Fm-3m LiI(110) covered by I-42d CdSiAs2(101); ML-r2SCAN+rVV10 with HSE06 band edges; conduction band lineup (CdSiAs2 measured from LiI) -2.10 eV
R-3c Al2O3(0001) on P63mc InN(10-10); ML-r2SCAN+rVV10 with HSE06 band edges; conduction band lineup (Al2O3 measured from InN) 5.32 eV
Cmc2_1 Bi2SiO5(100) covered by P-4m2 InGaP2(001) [zincblende (100)]; ML-r2SCAN+rVV10 with HSE06 band edges; conduction band lineup (InGaP2 measured from Bi2SiO5) 0.24 eV
P6_3mc ZnO(10-10) covered by P6_3/mmc K3P(0001); ML-r2SCAN+rVV10 with HSE06 band edges; conduction band lineup (K3P measured from ZnO) 0.57 eV
P4/nmm BiOF(001) covered by P-31m CaSb2O6(10-12); ML-r2SCAN+rVV10 with HSE06 band edges; conduction band lineup (CaSb2O6 measured from BiOF) -0.03 eV
Fm-3m MgSe(100) covered by P2_13 FeSi(100); ML-r2SCAN+rVV10 with HSE06 band edges; conduction band lineup (FeSi measured from MgSe) -0.17 eV
F-43m InAs(100) on Fd-3m Si(110), fit 2; ML-r2SCAN+rVV10 with HSE06 band edges; conduction band lineup (InAs measured from Si) -0.72 eV
P3_121 Te(10-10) covered by P2_1/c Ba2Bi2O5(100); ML-r2SCAN+rVV10 with HSE06 band edges; conduction band lineup (Ba2Bi2O5 measured from Te) 0.83 eV
P2_1/c Ca3WO6(001) covered by F-43m BN(100); ML-r2SCAN+rVV10 with HSE06 band edges; conduction band lineup (BN measured from Ca3WO6) 3.36 eV
P6_3/mmc InSe(0001) covered by Fd-3m MgAl2O4(111); ML-r2SCAN+rVV10 with HSE06 band edges; conduction band lineup (MgAl2O4 measured from InSe) 5.61 eV
F-43m InP(110) covered by Pnma Sr3GeO(010); ML-r2SCAN+rVV10 with HSE06 band edges; conduction band lineup (Sr3GeO measured from InP) 0.45 eV
P4_2/mnm GeO2(110) covered by Pnma SrZnO2(001); ML-r2SCAN+rVV10 with HSE06 band edges; conduction band lineup (SrZnO2 measured from GeO2) 0.70 eV
Pmc2_1 ScAlN2(010) [wurtzite (10-10)] covered by P-3m1 SnSe2(0001), lattice match 3; ML-r2SCAN+rVV10 with HSE06 band edges; conduction band lineup (SnSe2 measured from ScAlN2) -3.10 eV
P-4m2 Ga2AsP(100) [zincblende (110)] covered by Pnma SrCaSi(001); ML-r2SCAN+rVV10 with HSE06 band edges; conduction band lineup (SrCaSi measured from Ga2AsP) -0.58 eV
I-4 InPS4(100) covered by P4_2/mnm SnO2(100); ML-r2SCAN+rVV10 with HSE06 band edges; conduction band lineup (SnO2 measured from InPS4) -2.24 eV
Pnma SrZnO2(001) covered by F-43m HfPdSn(100); ML-r2SCAN+rVV10 with HSE06 band edges; conduction band lineup (HfPdSn measured from SrZnO2) -0.34 eV
Fd-3m Si(111) covered by F-43m BeSe(110); ML-r2SCAN+rVV10 with HSE06 band edges; conduction band lineup (BeSe measured from Si) 0.77 eV
Pm-3m KZnF3(100) covered by F-43m GaSb(100); ML-r2SCAN+rVV10 with HSE06 band edges; conduction band lineup (GaSb measured from KZnF3) -1.45 eV
Cmc2_1 Mg2PN3(100) covered by F-43m CdS(100); ML-r2SCAN+rVV10 with HSE06 band edges; conduction band lineup (CdS measured from Mg2PN3) -3.44 eV
Fm-3m KCl(100) covered by Fm-3m MgO(100); ML-r2SCAN+rVV10 with HSE06 band edges; conduction band lineup (MgO measured from KCl) 1.36 eV
P6_3/mmc MoTe2(0001) covered by C2/m Al2O3(100); ML-r2SCAN+rVV10 with HSE06 band edges; conduction band lineup (Al2O3 measured from MoTe2) 2.63 eV
P-3m1 HfS2(0001) covered by Fm-3m NaBr(100); ML-r2SCAN+rVV10 with HSE06 band edges; conduction band lineup (NaBr measured from HfS2) 3.48 eV
I4_1/a CaZnF4(101) covered by Cmcm KCuO2(010); ML-r2SCAN+rVV10 with HSE06 band edges; conduction band lineup (KCuO2 measured from CaZnF4) -1.90 eV
Pm-3m CsCl(110) on R-3m RbNdO2(10-14); ML-r2SCAN+rVV10 with HSE06 band edges (remark: 4f levels left out); conduction band lineup (CsCl measured from RbNdO2) -0.04 eV
P-3m1 HfSe2(0001) on P-421m AgYTe2(100); ML-r2SCAN+rVV10 with HSE06 band edges; conduction band lineup (HfSe2 measured from AgYTe2) -0.22 eV
Pna2_1 MgGeN2(010) covered by Fm-3m AgCl(100); ML-r2SCAN+rVV10 with HSE06 band edges; conduction band lineup (AgCl measured from MgGeN2) -1.75 eV
Pnma MoO3(100) covered by Fm-3m RbF(100); ML-r2SCAN+rVV10 with HSE06 band edges; conduction band lineup (RbF measured from MoO3) 5.43 eV
C2/m As2Te3(100) covered by F-43m AlAs(100); ML-r2SCAN+rVV10 with HSE06 band edges; conduction band lineup (AlAs measured from As2Te3) 1.02 eV
Fm-3m Rb2Se(110) covered by P-3m1 La2O3(01-11); ML-r2SCAN+rVV10 with HSE06 band edges; conduction band lineup (La2O3 measured from Rb2Se) 1.41 eV
R-3m BaGeF6(10-10) covered by Fdd2 Au2O3(010); ML-r2SCAN+rVV10 with HSE06 band edges; conduction band lineup (Au2O3 measured from BaGeF6) -2.50 eV
P6_3/mmc BN(0001) covered by Imma Zn2SnO4(001) [spinel (100)]; ML-r2SCAN+rVV10 with HSE06 band edges; conduction band lineup (Zn2SnO4 measured from BN) -3.05 eV
P2/c ScNbO4(010) covered by Fd-3m C(111); ML-r2SCAN+rVV10 with HSE06 band edges; conduction band lineup (C measured from ScNbO4) 2.77 eV